# Properties predicted by machine learning (not simulated directly)

We ran ML-r2SCAN with HSE06 band edges on the MgAg/AlGaAs2(001) contact (remark: this method failed a lab check) and found that its electron barrier is 0.87 eV.
We ran ML-r2SCAN with HSE06 band edges on LaH2 on ZnO(0001) (remark: this method failed a lab check) and found that its electron barrier is -0.50 eV.
When the ZrAg/InAlP2(001) contact is calculated with ML-r2SCAN with HSE06 band edges (remark: this method failed a lab check), the electron barrier is 0.93 eV.
When the TiNiGa/ZnSe(001) contact is calculated with ML-r2SCAN with HSE06 band edges (remark: this method failed a lab check), the electron barrier is 1.06 eV.